Properties predicted by machine learning for materials that may not exist.

* beryllium in copper at 600 K: ML-r2SCAN free energy of solute segregation to grain boundaries -0.40 eV
* cadmium in cobalt at 600 K: ML-r2SCAN free energy of solute segregation to grain boundaries -0.67 eV
* Rh in Pd at 850 K: ML-r2SCAN free energy of solute segregation to grain boundaries -0.11 eV
* Na in Mo at 600 K: ML-r2SCAN free energy of solute segregation to grain boundaries -1.15 eV
* Li in Cu at 850 K: ML-r2SCAN free energy of solute segregation to grain boundaries -0.23 eV
* barium in aluminum at 500 K: ML-r2SCAN free energy of solute segregation to grain boundaries -2.25 eV
* platinum in titanium at 400 K: ML-r2SCAN free energy of solute segregation to grain boundaries -0.44 eV
* chlorine in aluminum at 900 K: ML-r2SCAN free energy of solute segregation to grain boundaries -1.38 eV
* sodium in aluminum at 550 K: ML-r2SCAN free energy of solute segregation to grain boundaries -0.81 eV
* sulfur in palladium at 650 K: ML-r2SCAN free energy of solute segregation to grain boundaries -1.07 eV
* thallium in molybdenum at 600 K: ML-r2SCAN free energy of solute segregation to grain boundaries -1.36 eV
* Cl in Pd at 850 K: ML-r2SCAN free energy of solute segregation to grain boundaries -0.81 eV
* zirconium in gold at 650 K: ML-r2SCAN free energy of solute segregation to grain boundaries -0.19 eV
* Li in Cu at 400 K: ML-r2SCAN free energy of solute segregation to grain boundaries -0.28 eV
* As in Cu at 900 K: ML-r2SCAN free energy of solute segregation to grain boundaries -0.58 eV
* gallium in aluminum at 750 K: ML-r2SCAN free energy of solute segregation to grain boundaries -0.24 eV
* niobium in ruthenium at 500 K: ML-r2SCAN free energy of solute segregation to grain boundaries -0.33 eV
* zinc in ruthenium at 550 K: ML-r2SCAN free energy of solute segregation to grain boundaries -0.47 eV
* oxygen in platinum at 600 K: ML-r2SCAN free energy of solute segregation to grain boundaries -0.52 eV
* Sn in Al at 800 K: ML-r2SCAN free energy of solute segregation to grain boundaries -0.65 eV
* barium in titanium at 450 K: ML-r2SCAN free energy of solute segregation to grain boundaries -0.65 eV
* La in Ti at 700 K: ML-r2SCAN free energy of solute segregation to grain boundaries -0.43 eV
* boron in palladium at 500 K: ML-r2SCAN free energy of solute segregation to grain boundaries -0.37 eV
* barium in silver at 800 K: ML-r2SCAN free energy of solute segregation to grain boundaries -1.30 eV
* nitrogen in aluminum at 650 K: ML-r2SCAN free energy of solute segregation to grain boundaries -0.34 eV
* Ru in Au at 400 K: ML-r2SCAN free energy of solute segregation to grain boundaries -0.10 eV
* osmium in tungsten at 850 K: ML-r2SCAN free energy of solute segregation to grain boundaries -1.19 eV
* phosphorus in aluminum at 850 K: ML-r2SCAN free energy of solute segregation to grain boundaries -0.56 eV
* nickel in tantalum at 900 K: ML-r2SCAN free energy of solute segregation to grain boundaries -1.30 eV
* zinc in cobalt at 600 K: ML-r2SCAN free energy of solute segregation to grain boundaries -0.15 eV
* potassium in platinum at 850 K: ML-r2SCAN free energy of solute segregation to grain boundaries -1.24 eV
* hydrogen in copper at 900 K: ML-r2SCAN free energy of solute segregation to grain boundaries -0.19 eV